Task: estimate the ML-r2SCAN+rVV10 result for In10Se15Te61Y14 glass (remark: a learned potential made the glass).
Answer: energy of formation from the elements -0.43 eV per atom

Q: What does ML-r2SCAN+rVV10 give for Si0.93H0.07 glass (2.372 g/cm3) (remark: a learned potential made the glass)?
A: The energy of formation from the elements is 0.27 eV per atom.

Q: What does ML-DFT (r2SCAN) give for amorphous Mo33B49W18 (remark: a learned potential made the glass)?
A: The energy of formation from the elements is -0.07 eV per atom.

Task: estimate the ML-r2SCAN+rVV10 result for Hf0.61Si0.26Al0.13OxNy glass (N/(N+O) = 0.2) (remark: a learned potential made the glass).
Answer: energy of formation from the elements -3.03 eV per atom

Task: estimate the ML-r2SCAN+rVV10 result for As12S34Te54 glass (remark: a learned potential made the glass).
Answer: energy of formation from the elements 0.09 eV per atom

Q: What does ML-r2SCAN+rVV10 give for amorphous Ni94La6 oxynitride with 40% N (remark: a learned potential made the glass)?
A: The energy of formation from the elements is -0.66 eV per atom.

Q: What does ML-r2SCAN+rVV10 give for Y0.41Hf0.34La0.25OxNy glass (N/(N+O) = 0.4) (remark: a learned potential made the glass)?
A: The energy of formation from the elements is -2.88 eV per atom.

Q: What does ML-r2SCAN+rVV10 give for amorphous Zn44Sn43Al13 oxide (remark: a learned potential made the glass)?
A: The energy of formation from the elements is -1.88 eV per atom.